Values estimated by a neural network for real and hypothetical materials (not first-principles results)

[ML-r2SCAN+rVV10] HgHfO2(AsO3)2 (P2/m): energy separation to the next conduction band = 1.2 eV
[ML-r2SCAN+rVV10] SiTeS (P21/c): energy separation to the next conduction band = 0.0 eV
[ML-r2SCAN+rVV10] K2HfPoS2 (Cmcm): energy separation to the next conduction band = 0.6 eV
[ML-r2SCAN+rVV10] Rb3TlCl6 (P21/c): energy separation to the next conduction band = 0.1 eV
[ML-DFT-r2SCAN] HfZrAg4B4O12 (R-3m): energy separation to the next conduction band = 1.4 eV
[ML-DFT-r2SCAN] Hf2RuPdBi2 (I-42d): energy separation to the next conduction band = 0.5 eV
[ML-r2SCAN+rVV10] RaNd2S4 (Pnma): energy separation to the next conduction band = 0.2 eV
[ML-r2SCAN+rVV10] K5NaO2Br2 (Amm2): energy separation to the next conduction band = 1.5 eV
[ML-r2SCAN+rVV10] RbAlTe2 (C2/c): energy separation to the next conduction band = 0.2 eV
[ML-r2SCAN+rVV10] TlSeBr (C2/m): energy separation to the next conduction band = 0.8 eV
[ML-DFT-r2SCAN] Rb2ZrAs2 (P42/mcm): energy separation to the next conduction band = 0.1 eV
[ML-r2SCAN+rVV10] Si2GeH4CI3Br3 (P21/c): energy separation to the next conduction band = 0.0 eV
[ML-DFT-r2SCAN] CaZnTi2O6 (R3): energy separation to the next conduction band = 0.1 eV
[ML-DFT-r2SCAN] NaSr(BH4)3 (Pna21): energy separation to the next conduction band = 0.0 eV
[ML-DFT-r2SCAN] Cd9Bi8O21 (P1): energy separation to the next conduction band = 0.3 eV
[ML-DFT-r2SCAN] Tl2SrP2O6 (C2/m): energy separation to the next conduction band = 0.9 eV
[ML-r2SCAN+rVV10] Y2TiSnO6 (Ima2): energy separation to the next conduction band = 0.2 eV
[ML-r2SCAN+rVV10] Ca3La2TbPb3I3 (P-1): energy separation to the next conduction band = 0.3 eV
[ML-DFT-r2SCAN] PrLaS3 (P21/m): energy separation to the next conduction band = 0.9 eV
[ML-r2SCAN+rVV10] Mn6TlAgI2 (P-1): energy separation to the next conduction band = 0.3 eV
[ML-DFT-r2SCAN] FrKCO3 (Cmcm): energy separation to the next conduction band = 1.2 eV
[ML-DFT-r2SCAN] BaAl2TiO6 (C2/c): energy separation to the next conduction band = 0.0 eV
[ML-DFT-r2SCAN] Rh2TeO6 (P42/mnm): energy separation to the next conduction band = 0.2 eV
[ML-DFT-r2SCAN] Cd3(BS3)(PS4) (Pna21): energy separation to the next conduction band = 0.1 eV
[ML-r2SCAN+rVV10] AsSe2 (C2): energy separation to the next conduction band = 0.3 eV
[ML-r2SCAN+rVV10] H19SeS14BrO6 (P1): energy separation to the next conduction band = 0.2 eV
[ML-DFT-r2SCAN] TeNa2 (P3m1): energy separation to the next conduction band = 2.0 eV
[ML-r2SCAN+rVV10] C4H10ZnN3 (P21/c): energy separation to the next conduction band = 0.1 eV
[ML-DFT-r2SCAN] CrTi3(VO4)6 (R3): energy separation to the next conduction band = 0.1 eV
[ML-r2SCAN+rVV10] Rb2WS4 (Pnma): energy separation to the next conduction band = 0.0 eV
[ML-r2SCAN+rVV10] Sr6TeSe5 (C2/m): energy separation to the next conduction band = 0.7 eV
[ML-DFT-r2SCAN] MgAgAs (Pnma): energy separation to the next conduction band = 0.5 eV